crystal  theory  rigid work of separation [J/m^2]
1T-TaSe2/ML platinum ditelluride  ML-r2SCAN+rVV10  0.31
zirconium silicon telluride/ML gallium selenide  ML-r2SCAN+rVV10  0.25
monolayer WSSe (S side down) on Nb2CS2  ML-r2SCAN+rVV10  0.34
monolayer SnS2 on ZrSiTe  ML-r2SCAN+rVV10  0.23
monolayer BiOBr on As(0001)  ML-r2SCAN+rVV10  0.24
rhodium ditelluride/ML palladium disulfide  ML-r2SCAN+rVV10  0.32
osmium(0001)/ML tin diselenide  ML-r2SCAN+rVV10  5.05
cobalt(0001)/ML tin diselenide  ML-r2SCAN+rVV10  3.30
titanium nitride (110)/ML zirconium diselenide  ML-r2SCAN+rVV10  1.49
monolayer PtS2 on Co(10-10)  ML-r2SCAN+rVV10  2.06
tantalum disulfide/ML phosphorene  ML-r2SCAN+rVV10  0.33
magnesium(10-10)/ML MoSSe (Se side down)  ML-r2SCAN+rVV10  0.53